Estimated by a model fitted to DFT

We ran ML-predicted HSE06 hybrid DFT on Mn on Y's site next to interstitial O in cubic Y2O3 in Ia-3 and found that its association energy (Mn_Y^• + O_i′′ ⇌ (Mn_Y-O_i)′, positive if bound) is 1.19 eV.